Estimated by a model fitted to DFT

With ML-HSE06, we obtain for a nearest-neighbor pair of an Y_Al substitution and Fe in place of one Al atom in corundum (Al2O3) (remark: shallow levels aren't counted) a 0/-1 transition level relative to the CBM (downward) of 3.91 eV.